# Values estimated by a neural network for possibly hypothetical materials

When the (110) surface of Ca2TiO4 (Pnma) is calculated with ML-r2SCAN meta-GGA, the surface energy is 1.15 J/m².
We ran ML-r2SCAN meta-GGA on the Ge4Ti3W2(101) surface (Pnma, no. 62) and found that its surface energy is 1.57 J/m².